In2LiTa3S8 in R3m by ML-r²SCAN+rVV10 => total DOS at the Fermi energy 0.33 per eV per atom
SnY2Se3 in I4/mmm by ML-r²SCAN+rVV10 => interband ε2 at 2 eV 4.7
K2MgS3 in C2/m by ML-r²SCAN+rVV10 => mass density 2.0 g/cm³
Pm-3m Ti3InN(100) on Pm-3m Sr3BiN(110) by ML-r²SCAN+rVV10 => interfacial dipole 2.4 eV
ZnSe(110) [F-43m]/Ba2NF(10-14) [R-3m] interface by ML-r²SCAN+rVV10 => shortest nearest-neighbor distance across the interface 1.9 Å
SrAl2Si2S8 in Cc by ML-r²SCAN shifted to the HSE06 gap => E_onset (direct absorption, α = 10/μm) 4.9 eV
Lu6MnNi4O15 in P4122 by ML-hybrid DFT (HSE06) => normal-incidence reflectivity from ε∞ 0.13
Sr5Ca4Mg6Cd2O17 in P63/m by ML-r²SCAN shifted to the HSE06 gap => E_onset (direct absorption, α = 1/μm) 4.4 eV